Li₂PbMgO₄ (space group I-4m2), Cd(Pb) defect | ML-DD-RSH-CAM (remark: further charges may be stable) | transition level ε(0/+1) measured from the VBM 1.22 eV
Ba₁₂HfIn₇CuSe₁₈O₆ (space group R3c), Sn(In) defect | ML-DD-RSH-CAM (remark: further charges may be stable) | transition level ε(0/+1) measured from the VBM 2.17 eV
Ca3Zn3Te2O12 (space group Ia-3d), N on O's site | ML-DD-RSH-CAM (remark: further charges may be stable) | transition level ε(0/+1) measured from the VBM 2.62 eV
RbCu2VS4 (space group Ama2), Ni on Cu's site | ML-r²SCAN with HSE06 band edges (remark: further charges may be stable) | transition level ε(0/+1) measured from the VBM 0.43 eV